Estimates, from a fitted model

# ML-estimated static dielectric constant; ML-estimated band gap [eV]; ML-estimated melting temperature T_m [K]
Zn2Ge: 21.8, 0.71, 790
GdMg2O5: 11.4, 5.10, 1900
aluminium monoxide: 7.6, 3.61, 1900
Dy3Mg2Mn3Nb3O20: 21.7, 2.23, 1800
WSeF4: 6.5, 3.06, 490
thulium tantalate: 16.8, 5.08, 2200
SbO2H: 12.6, 3.43, 680
Ti0.25Zr0.25Ru0.225Sb0.025Sn0.25O2: 33.1, 1.78, 1700
KNdAlP2H3O10: 8.2, 7.01, 1100
EuDyS3: 16.6, 1.56, 1800
Ba0.9Sr0.1ZrO3: 52, 4.93, 2800
ErBa2O5: 17.3, 3.82, 1900
Ba4ErB3O10: 11.6, 5.43, 1800
scandium molybdate: 8.4, 3.94, 1400
Ba2HoNbCe0.0176Dy0.0004O6.04: 39.7, 3.79, 2700
CaTiTa2O8: 41.6, 3.72, 1900
Cd4B6O13: 7.9, 4.56, 1500
CaZn3Ti4O12: 133, 3.07, 1800
CuSmGaO4: 15.7, 1.90, 1700
Ca0.2Sr0.8MnO3: 43.2, 1.94, 1800
Rb3GdP2O8: 8.9, 6.61, 1500
fluorine: 2.82, 6.13, 78
ErGeTaO6: 18.7, 4.42, 1900
Ba2La0.036NbInS0.04O6.01: 31.4, 3.56, 2200